Estimates for ideal, clean interfaces

FeSi(110) covered by MnBi(10-10); surrogate r2SCAN+rVV10 (remark: this method failed a lab check: work of separation); work of separation 2.3 J/m²
Ta(100) covered by Cr2AlC(0001); surrogate r2SCAN+rVV10; work of separation 4.78 J/m²
MgO(100) covered by Cr2AlC(0001); surrogate r2SCAN+rVV10 (remark: this method failed a lab check: work of separation); work of separation 1.03 J/m²
K2PdCl4(001) covered by NaH(100); surrogate r2SCAN+rVV10; work of separation 0.26 J/m²
P6/mmm SrAg5(10-10) on P42/mnm MgH2(100); surrogate r2SCAN+rVV10 (remark: this method failed a lab check: work of separation); work of separation 0.86 J/m²
NaF(110)–Mg(0001) interface; surrogate r2SCAN+rVV10 (remark: this method failed a lab check: a work of adhesion's change between two substrates); work of separation 0.51 J/m²
LaMg(110) covered by ScGe2(021); surrogate r2SCAN+rVV10; work of separation 2.59 J/m²
SrMg2As2(0001) covered by IrO2(101); surrogate r2SCAN+rVV10 (remark: this method failed a lab check: work of separation); work of separation 1.64 J/m²
RbCl(110) covered by CuS(0001); surrogate r2SCAN+rVV10 (remark: this method failed a lab check: work of separation); work of separation 0.43 J/m²
CuGaSe2(101) covered by RhTe(10-10); surrogate r2SCAN+rVV10 (remark: this method failed a lab check: work of separation); work of separation 0.43 J/m²
PbTe(100) covered by Lu2O3(100); surrogate r2SCAN+rVV10; work of separation 0.79 J/m²
KAgO(110) covered by MoP(0001); surrogate r2SCAN+rVV10 (remark: this method failed a lab check: work of separation); work of separation 1.79 J/m²
Pnma ZrGe(001) on Pm-3m NdCd(110); surrogate r2SCAN+rVV10; work of separation 2.06 J/m²
Al(100) covered by HoS(100); surrogate r2SCAN+rVV10; work of separation 1.47 J/m²
KSmS2(10-14) covered by TiCoSb(110); surrogate r2SCAN+rVV10; work of separation 1.07 J/m²
Rh(111) covered by NbTe4(110); surrogate r2SCAN+rVV10; work of separation 1.74 J/m²